Output of a DFT surrogate for known or invented materials.

## RbOsBr6 (#166)
ML-r2SCAN+rVV10 results
distance to the next conduction band of its spin: 0.0 eV

## YCuMnSe3 (#2)
ML-r²SCAN results
vibrational free energy (1000 K): -454 meV/atom